Approximate values: calculated results with some random noise added.

Result for Cu hopping between interstitial positions in MgO (1+ charge state), approximate r²SCAN level, migration barrier in all three dimensions: 0.42 eV.
For Ni hopping between interstitial positions in rhombohedral LaAlO₃ (1+ charge state, unpaired electrons: 1), the migration barrier in all three dimensions at the approximate r²SCAN level of theory is about 1.8 eV.
With the approximate HSE06 functional, the interfacial segregation energy relative to bulk GaAs for substitutional Mg on the Al or Ga site at the Al₀.₅Ga₀.₅As/GaAs(001) heterointerface (1.56×10¹⁴/cm²) works out to 0.06 eV.
Entry for As for Si in the film (site 9, with 7 Ti and 1 Si as neighbours) at a contact of amorphous Ti0.62Si0.38 on Si, sample 1: approximate HSE06 with spin–orbit coupling segregation energy E_seg from the bulk = -0.65 eV.
